| Crystal | Space group | Method | Result |
|---|---|---|---|
| PuSe4Br | P2/m | ML-r²SCAN+rVV10 | conduction-band density-of-states effective mass 7 m_0 |
| Ba3Ca6Ga7FeCuPd3 | P4mm | ML-DFT (r2SCAN) | bare Drude plasma energy 2.6 eV |